Task: estimate the ML-DFT (r2SCAN) result for Hf4CoGe in P4/mcc.
Answer: estimated band gap 0.00 eV

Task: estimate the ML-DFT (r2SCAN) result for cubic FePd₇Be₈ in I4₁32.
Answer: bulk elastic modulus 177 GPa

Task: estimate the ML-r²SCAN+rVV10 with HSE06 band edges result for Zr(0001) bonded to wolframite-type MgWO₄(010).
Answer: ΦBn 0.55 eV

Task: estimate the ML-r²SCANh result for orthorhombic PbTi₂O₅ in Pmmn.
Answer: ε_inf 4.57

Task: estimate the ML-r²SCAN on a learned potential's paths result for V_Sr migration in rhombohedral Sr₄IrO₆ in R3̄c (path: the easiest).
Answer: E_mig 1.35 eV

Q: What does ML-DFT (r2SCAN) give for tetragonal Mn₂IrPb in P4/mmm?
A: The shear modulus G is 43.7 GPa.

Q: What does ML-r²SCAN+rVV10 give for amorphous C93H7 at 2.340 g/cm³ (remark: a learned potential made the glass)?
A: The energy of formation ΔEf is 0.54 eV atom⁻¹.

Task: estimate the ML-r²SCANh result for orthorhombic NaGeSe₂ in Pnnm.
Answer: estimated band gap 2.13 eV

Task: estimate the ML-DFT (r2SCAN) result for a film of Hf₃Al on amorphous HfSiO₄ (remark: a learned potential made the glass; this method failed a lab check).
Answer: EWF 3.90 eV

Q: What does ML-r²SCAN+rVV10 with HSE06 band edges give for the cubic CsAu(110)/cubic CdS(110) interface?
A: The valence band offset (CsAu relative to CdS) is 1.07 eV.

Task: estimate the ML-r²SCAN+rVV10 result for CuPd(110) bonded to CrB-type TaB(101) (remark: this method failed a lab check).
Answer: separation work 3.94 J/m2

Task: estimate the ML-r²SCAN+rVV10 result for amorphous Si53B35Ca12 oxide (remark: a learned potential made the glass).
Answer: E-modulus 51.1 GPa

Task: estimate the ML-DFT (r2SCAN) result for a film of Ta₃Co on amorphous HfO₂ (remark: a learned potential made the glass).
Answer: work of adhesion Wad for rigid separation 3.35 J/m2

Task: estimate the ML-r²SCAN+rVV10 result for amorphous 29.6Y₂O₃·51.9SiO₂·18.5Ga₂O₃ (remark: a learned potential made the glass).
Answer: mass density 4.21 g cm⁻³

Q: What does ML-r²SCAN+rVV10 with HSE06 band edges give for a native In interstitial (Inᵢ) in orthorhombic InWN₃ in Pbca (Δμ at the growth limit of lowest defect ΔHf) (remark: further charges may be stable)?
A: The defect formation energy with EF halfway between the VBM and CBM is 1.18 eV.

Q: What does ML-DFT (r2SCAN) give for triclinic Ta₂₀Cu₃Ni₂C₁₅ in P1?
A: The average linear thermal expansion coefficient at 300 K is 5.6 ppm/°C.

Task: estimate the ML-r²SCANh result for BaLaNb2O3N3 in Pmc21.
Answer: estimated band gap 2.38 eV

Q: What does ML-DFT (r2SCAN) give for monoclinic Tl₇Te₇RuRh₇O₃₀ in Pm?
A: The shear modulus G is 28.5 GPa.

Task: estimate the ML-DFT (r2SCAN) result for orthorhombic Ca₃Pd₇P₂ in Cmmm.
Answer: plasma frequency ωp 3.31 eV

Q: What does ML-hybrid DFT (HSE06) give for orthorhombic SrBa₂SbN in Pbca?
A: The estimated band gap is 1.06 eV.

Q: What does ML-HSEsol give for rhombohedral LiAuCl₂ in R3̄m?
A: The estimated band gap is 3.76 eV.

Q: What does ML-DFT (r2SCAN) give for Al and Zn on each other's sites in Zn3Al in Pm-3m (charge: 0)?
A: The formation energy of a pair of neighbouring anti-site defects is 0.00 eV.

Task: estimate the ML-r²SCAN+rVV10 result for Rh(111) bonded to α-MoB-type WB(110) (remark: this method failed a lab check).
Answer: separation work 4.64 J/m2

Q: What does ML-r²SCAN+rVV10 with HSE06 band edges give for Cu(001) bonded to fluorite-type CaF₂(110)?
A: The ΦBn is 4.24 eV.